# Properties predicted by machine learning for possibly hypothetical materials (not simulated directly)

ZrCoSc4 (space group No. 55) was studied in ML-r2SCAN, where its formation energy equals -0.08 eV per atom.
Within an ML model of a dielectric-dependent hybrid + spin-orbit coupling, LaAlO3/Ba0.5Sr0.5TiO3 on LaAlO3(001) (remark: this method failed a lab check) is found to have an electron barrier from the first layer into the second of -1.99 eV.
Mg2HgZn2S5 (space group No. 8) was studied in ML-r²SCAN+rVV10, where its shear modulus equals 23.3 GPa.
Within ML-r2SCAN, YMn6Ga6 (space group No. 44) is found to have a plasma frequency of 1.78 eV.
Within ML-r²SCAN+U, the Mn–V antisite pair in MnV2O4 (space group No. 14) (charge: 0) is found to have an energy to exchange two nearby atoms of 0.78 eV.
Within an ML model of a dielectric-dependent hybrid + spin-orbit coupling, a β-Al0.5In0.25Ga1.25O3/β-Al0.5In0.5GaO3 heterostructure (substrate: β-Al1.25Ga0.75O3(001)) (remark: this method failed a lab check) is found to have a hole barrier from the first layer into the second of -0.19 eV.
a film of crystalline NbVC2 on Al2O3, with 7 O/nm² at the interface was studied in ML-r2SCAN (remark: a learned potential made the glass; this method failed a lab check), where its effective work function equals 4.70 eV.
BiInTeO6 (space group No. 150) was studied in ML-r²SCAN+U+rVV10, where its bulk modulus equals 141 GPa.
Within ML-r²SCAN+rVV10, aluminum tantalum lanthanum oxide glass (Ta/(Al+Ta+La) = 0.22, La/(Al+Ta+La) = 0.12) (remark: a learned potential made the glass) is found to have a density of 5.11 g/cm³.
Within ML-r2SCAN, KRb3(SeO3)2 (space group No. 12) is found to have an electron effective mass of 2.05 electron masses.
Within ML-r²SCAN+rVV10 with HSE06 band edges, SnS monolayer contacted by Al (100) (remark: this method failed a lab check) is found to have an electron barrier of 0.94 eV.
Within ML-r2SCAN, TiPt14Y (space group No. 65) is found to have a plasma frequency of 4.43 eV.
amorphous Ga55As37Sn8 oxide was studied in ML-r2SCAN (remark: a learned potential made the glass), where its static dielectric constant equals 10.1.
a cubic TbAs (100)/cubic CoCr2O4 (110) Schottky contact was studied in ML-r²SCAN+rVV10 with HSE06 band edges (remark: this method failed a lab check; 4f levels left out), where its electron barrier equals 1.65 eV.
Within ML-r²SCAN+rVV10, the (100) surface of Ca6Sr13Te20 (space group P4/mmm) is found to have a surface energy of 0.51 J/m².
Ge–Sb–Se–S glass (23 at.% Ge, 23 at.% Sb, 25 at.% Se and 29 at.% S) was studied in an ML model of a learned potential, where its density equals 4.29 g/cm³.
Within ML-r²SCAN+rVV10 with HSE06 band edges, tetragonal Ba2ZrO4 (001) on orthorhombic Sb2Se3 (100) is found to have a valence offset (film less substrate) of -0.06 eV.
Within ML-BEEF-vdW, on RPBE's structures, the (100) surface of HgSb3 (space group Im-3) is found to have an adsorption energy of CH3 by BEEF-vdW of 1.04 eV.
Within ML-r²SCAN+rVV10, an Au (111)/Mg-ended KMgF3 (001) stack (remark: this method failed a lab check) is found to have a work of separation of 0.48 J/m².
Within ML-r²SCAN+rVV10, monolayer MoS2 on graphite is found to have a unrelaxed work of separation of 0.34 J/m².
Within ML-r²SCAN+rVV10, amorphous Ga44Sn41Fe15 oxide (remark: a learned potential made the glass) is found to have a formation energy of -1.88 eV/atom.
A dilute In solute in Cu (space group Fm-3m) was studied in ML-r2SCAN, where its heat of solution from its element equals 0.38 eV.
Within ML-r2SCAN, the (011) surface of LaScC2 (space group P-1) is found to have a work function of 2.36 eV.
Within ML-r²SCAN+rVV10, Sr2BN2Cl(001) surface (space group No. 62) is found to have an ionization energy of 4.38 eV.
Within ML-r²SCAN with hybrid band edges, a Sc0.8Ho0.2O2.06N0.23/4H-SiC gate stack (remark: a learned potential made the glass; this method failed a lab check; 4f levels left out) is found to have an electron barrier of 0.38 eV.
CuAsF5(010) surface (space group No. 2) (from the bulk band edges) was studied in ML-HSE06, where its ionization energy equals 8.83 eV.
LaY2AlS6 (space group No. 36) was studied in ML-HSE06, where its predicted band gap equals 3.00 eV.
SmPdP2 (space group No. 139) was studied in ML-r2SCAN, where its bulk modulus equals 111 GPa.
Within ML-r2SCAN, Cu2MgI8 (space group No. 43) is found to have an electron effective mass of 1.11 electron masses.
Within ML-r2SCAN, the neutral v_P defect in RuPS (space group No. 14) (P-rich) is found to have a formation energy of 3.35 eV.
Within ML-PBEsol, CoPt8 (space group No. 139) is found to have a phonon-limited resistivity at 300 K of 8.9 μΩ cm.
A neutral N vacancy in LaZr2N3 (space group C2/m) (N-rich) was studied in ML-r2SCAN, where its formation energy equals 3.76 eV.